At the ML model of a dielectric-dependent hybrid+SOC level, KNbO3/SrHfO3 on a (001) BiSc0.25In0.75O3 substrate (remark: this method failed a lab check) shows a ΔE_c (second layer relative to the first layer) of 3.0 eV.
According to ML-r2SCAN meta-GGA, Na2YSbAsSe6(201) surface [P23, #195] has an ionisation energy of 5.0 eV.